# A fitted model's guesses for real and hypothetical materials (not calculations)

## glassy As–Sb–Te–Se (9 at.% As, 49 at.% Sb, 31 at.% Te and 11 at.% Se)
ML-r2SCAN with HSE06's shift results
remark: a learned potential made the glass; this method failed a lab check
estimated Tauc gap: 0.49 eV

## La2YMg6 in P6/mmm
ML-revTPSS results
estimated band gap: 0.00 eV

## Ir(111)/1L-SnO contact
ML-r2SCAN+rVV10 results
unrelaxed work of separation: 2.23 J/m²

## glassy AlSrOx (Al:Sr = 54:46)
ML-r2SCAN+rVV10 results
remark: a learned potential made the glass
formation energy: -3.25 eV/atom

## ZrNi2Si2 on a GaP(110) substrate
ML-DFT (r2SCAN) results
interface energy: 1.01 J/m²

## ordered ZnSnSb1.5As0.5 in #5, (111) surface
an ML model of the study of adsorption in HSE06+D4 (starting from r2SCAN+rVV10's structures) results
adsorption energy of O by HSE06+D4: 0.80 eV

## C6Pt5Zr in #12, neutral vacancy on the C sublattice (VC), C-rich regime
ML-DFT (r2SCAN) results
formation energy: -0.23 eV

## amorphous Si47La47Ti6 oxide
ML-DFT (r2SCAN) results
remark: a learned potential made the glass
estimated gap with tail states: 3.87 eV

## F2NO4RbS2 in #14, (10-1) surface
ML-DFT (r2SCAN) results
surface energy: 0.11 J/m2

## Zr3O2 in P6122, neutral O vacancy, O-rich
ML-DFT (r2SCAN) results
formation energy: 5.73 eV

## Li3CuF6 in Ia-3
ML-r2SCAN+rVV10 results
remark: without LO-TO splitting
highest zone-center phonon frequency: 569 cm-1

## Ge2NNbO3S2 in #19, neutral vacancy on the Nb sublattice (VNb), Nb-rich regime
ML-DFT (r2SCAN) results
formation energy: 10.16 eV

## F6NiPt in #2
ML-hybrid DFT (HSE06) results
electronic permittivity: 2.87

## glassy Hf-Al-O-N (cation ratio Hf:Al = 58:42, N/(N+O) = 0.21)
ML-r2SCAN+rVV10 results
remark: a learned potential made the glass
formation energy: -3.07 eV/atom

## Ba6Ni2In in Immm, (110) surface
an ML model of the study of adsorption in HSE06 (starting from r2SCAN+rVV10's structures) results
adsorption energy of H by HSE06: -0.75 eV

## ordered Cd0.5Zn0.5O in #33, antisite O on the Zn sublattice (OZn)
ML-r2SCAN with HSE06 band edges results
remark: further charges may be stable
transition level above valence band (+1/0): 0.98 eV